Estimates, from a fitted model

RT ML-estimated average volume per atom of KZr2CoF11: 14.63 Å³
Parameter used for C6I4O2 — ML-estimated mean atomic volume: 22 Å³
Properties of Cr2K5TeBr15
ML-estimated volume per atom: 33 Å^3
So the ML-estimated average atomic volume of the Li-Zn-Pt compound LiZnPt is 13.78 Å³/atom.